Machine-learning estimates, not calculations

[ML-estimated HSE06] monoclinic HfO2, Y on Hf's site next to interstitial Na (remark: shallow levels aren't counted): 0/-1 level below the conduction band minimum = 0.04 eV